A fitted model's guesses for real and hypothetical materials (not calculations)

Crystal; Symmetry; Theory; Reflectance (550 nm) [%]
ScMgBi4; I4/mcm, tetragonal; ML-r²SCAN; 59
Ti2Al4Ir3; P-3m1; ML-r²SCAN; 49